Crystal & Space group & Theory & CBM effective mass [m0] \\
\hline
SrBi$_{2}$O$_{4}$ & Fdd2, #43 & ML-r²SCAN & 0.66 \\